Estimated by a model fitted to DFT

Calculations on a Cu_i-Br_O pair in monoclinic HfO2 with ML-estimated HSE (remark: shallow levels aren't counted) yield a transition level below conduction band (+3/+2) of 3.63 eV.
Calculations on a Li_Zr-Hf_Zr pair in monoclinic O2Zr [P21/c, No. 14] with ML-HSE (remark: shallow levels aren't counted) yield a transition level above valence band (-1/-3) of 1.71 eV.
Calculations on Ga on C's site next to interstitial O in 4H-SiC [P63mc] with estimated HSE yield a binding energy (positive if they attract) (Ga_C(-1) + O_i(-2) → Ga_C–O_i(-3)) of -0.68 eV.
Calculations on a F_O-Cd_Zn pair in GaInO4Zn [P2/m, No. 10] (atomically ordered alloy) with surrogate HSE yield a binding energy (positive if they attract) (between neutral defects) of 0.09 eV.
With surrogate HSE, we obtain for a Zn_Y-P_O pair in cubic O3Y2 [Ia-3, No. 206] (remark: shallow levels aren't counted) a transition level above valence band (+6/+4) of 1.05 eV.
With surrogate HSE, we obtain for Sb on Si's site next to a vacancy of O in alpha-quartz SiO2 [P3221] a binding energy (positive if they attract) (Sb_Si(+1) + v_O(0) → Sb_Si–v_O(+1)) of 2.46 eV.
Calculations on a Cr_i-Te_O pair in corundum (Al2O3) with surrogate HSE yield a binding energy (positive if they attract) (Fermi level at the valence band's top) of -2.24 eV.
With ML-estimated HSE, we obtain for As on N's site next to Te on N's site in wurtzite AlN [P63mc] (remark: shallow levels aren't counted) a transition level above valence band (+1/0) of 5.12 eV.